Estimated by a model fitted to DFT

At the surrogate HSE06 level, the Ca_Al-Fe_Al associate in sapphire (Al2O3) (remark: shallow levels aren't counted) shows a charge-state transition level (+/0) referenced to the VBM of 0.97 eV. At the ML-estimated HSE06 level, the W_Hf-V_Zr associate in ZrHfO4 (space group Pc) (atomically ordered alloy) (remark: shallow levels aren't counted) shows a charge-state transition level (3-/4-) referenced to the VBM of 4.31 eV. According to ML-estimated HSE06, the S_C-Te_Si associate in zinc blende SiC (remark: shallow levels aren't counted) has a charge-state transition level (2+/+) referenced to the VBM of 2.05 eV. According to ML-predicted HSE06, the Pt_Si-N_i associate in diamond cubic Si (remark: shallow levels aren't counted) has an acceptor ionization energy (0/-) of 0.69 eV. According to estimated HSE06, S on O's site next to Se on O's site in alpha-quartz SiO2 (space group P3221) (remark: shallow levels aren't counted) has a charge-state transition level (+/0) referenced to the VBM of 2.16 eV. According to ML-predicted HSE06, the C_O-Cd_Hf associate in monoclinic HfO2 (remark: shallow levels aren't counted) has a charge-state transition level (-/3-) referenced to the VBM of 3.72 eV.